Estimated by a model fitted to DFT

1. HfSiO4 [I4_1/amd, no. 141], pair made of a Si vacancy and a Cu dopant on a Si site: ML-predicted hybrid DFT (HSE06) E_bind (positive means attraction) for Cu_Si²⁻ + V_Si⁻ → (Cu_Si-V_Si)³⁻ 0.16 eV
2. fluorite CaF2, pair made of a Si dopant on a Ca site and a C dopant on a F site: ML-hybrid DFT (HSE06) E_bind (positive means attraction) for C_F³⁺ + Si_Ca²⁺ → (C_F-Si_Ca)⁵⁺ 0.67 eV